# ML estimates

Tm2Zr2O7 in Fd-3m, no. 227; ML-DFT (r2SCAN); static dielectric constant 43.4
CaIn2Te4 in I-4, no. 82; ML-r2SCAN and r2SCAN+rVV10; static dielectric constant 11.3
La3BiGa4O12 in R3c, no. 161; ML-DFT (r2SCAN); static dielectric constant 40.8
Ba3MgTi4O12 in P-1, no. 2; ML-DFT (r2SCAN); static dielectric constant 33.7
C3H7N3O4S in P21/c, no. 14; ML-DFT (r2SCAN); static dielectric constant 4.36
potassium telluride in P21/m, no. 11; ML-r2SCAN and r2SCAN+rVV10; static dielectric constant 6.28
Ba3Zn2O5 in C2, no. 5; ML-DFT (r2SCAN); static dielectric constant 18.8
K3LiPu2O6 in C2/m; ML-DFT (r2SCAN); static dielectric constant 15.0